Estimated by a model fitted to DFT

Task: estimate the ML-estimated r²SCAN+rVV10 result for a fcc Co(110)/α-W(100) junction.
Answer: W_sep 4.62 J/m²

Q: What does ML-estimated r²SCAN+rVV10 give for a rock-salt NiO(100)/rhombohedral Th₃N₄(0001) junction?
A: The W_sep is 0.97 J/m².

Q: What does ML-estimated r²SCAN+rVV10 give for a cubic LaRu₂(100)/hexagonal Zr(0001) junction?
A: The W_sep is 4.14 J/m².

Task: estimate the ML-estimated r²SCAN+rVV10 result for a hexagonal Ti₂AlC(0001)/α-MoB(001) junction.
Answer: W_sep 5.28 J/m²

Q: What does ML-estimated r²SCAN+rVV10 give for an α-V₃S(100)/cubic LaSb(100) junction?
A: The W_sep is 2.17 J/m².

Q: What does ML-estimated r²SCAN+rVV10 give for Pm-3m TbZn(100) on R-3c AlF3(01-12) (remark: this method failed a lab check: work of separation)?
A: The W_sep is 1.56 J/m².

Task: estimate the ML-estimated r²SCAN+rVV10 result for an orthorhombic W₂C(010)/hexagonal FeSn(101̄0) junction.
Answer: W_sep 3.49 J/m²

Q: What does ML-estimated r²SCAN+rVV10 give for I4/m Ti5Se4(110) on Pnma NiSi(001)?
A: The W_sep is 1.46 J/m².

Task: estimate the ML-estimated r²SCAN+rVV10 result for an orthorhombic NiSi(111)/face-centered cubic Ni(100) junction.
Answer: W_sep 4.8 J/m²

Task: estimate the ML-estimated r²SCAN+rVV10 result for an orthorhombic Cu₃Sn(001)/cubic CaO(100) junction (remark: this method failed a lab check: work of separation).
Answer: W_sep 0.66 J/m²

Q: What does ML-estimated r²SCAN+rVV10 give for an α2-Ti₃Al(0001)/cubic NdSe(100) junction?
A: The W_sep is 2.04 J/m².

Task: estimate the ML-estimated r²SCAN+rVV10 result for a tetragonal CdSnP₂(100)/marcasite-type OsSb₂(010) junction.
Answer: W_sep 1.14 J/m²

Q: What does ML-estimated r²SCAN+rVV10 give for P63/mmc Tc(10-11) on P6422 TaSi2(0001)?
A: The W_sep is 5.35 J/m².

Task: estimate the ML-estimated r²SCAN+rVV10 result for I4/mmm WSi2(001) on Pbcn V2C(111).
Answer: W_sep 4.12 J/m²

Q: What does ML-estimated r²SCAN+rVV10 give for a face-centered cubic Ag(111)/tetragonal Ga₂Te₅(121) junction (remark: this method failed a lab check: work of separation)?
A: The W_sep is 1.05 J/m².

Task: estimate the ML-estimated r²SCAN+rVV10 result for Pm-3m CoGa(110) on P42/mnm IrO2(100).
Answer: W_sep 2.49 J/m²

Q: What does ML-estimated r²SCAN+rVV10 give for Pnnm Pd2B(110) on P42/mnm MgH2(100) (remark: this method failed a lab check: work of separation)?
A: The W_sep is 1.41 J/m².

Task: estimate the ML-estimated r²SCAN+rVV10 result for I4/mcm CuAl2(110) on Pm-3m TiRu(111).
Answer: W_sep 4.63 J/m²

Task: estimate the ML-estimated r²SCAN+rVV10 result for V(110) on top of ZrO2-ended BaZrO₃(001) (remark: this method failed a lab check: a work of adhesion's change between two substrates).
Answer: W_sep 1.95 J/m²

Q: What does ML-estimated r²SCAN+rVV10 give for a WC-type MoP(101̄0)/orthorhombic Ca₃SiO(100) junction (remark: this method failed a lab check: work of separation)?
A: The W_sep is 1.74 J/m².

Q: What does ML-estimated r²SCAN+rVV10 give for a cubic Nb₃Ge(111)/trigonal SrMg₂Sb₂(0001) junction (remark: this method failed a lab check: work of separation)?
A: The W_sep is 1.85 J/m².

Task: estimate the ML-estimated r²SCAN+rVV10 result for CuPd(110) on top of ZnF₂(110) (remark: this method failed a lab check: a work of adhesion's change between two substrates).
Answer: W_sep 0.75 J/m²

Q: What does ML-estimated r²SCAN+rVV10 give for I4/m Nb5Se4(100) on Fm-3m Mg2Sn(110) (remark: this method failed a lab check: work of separation)?
A: The W_sep is 0.47 J/m².

Q: What does ML-estimated r²SCAN+rVV10 give for P41212 Ti5Si4(001) on Pnma PbCl2(100) (remark: this method failed a lab check: work of separation)?
A: The W_sep is 1.57 J/m².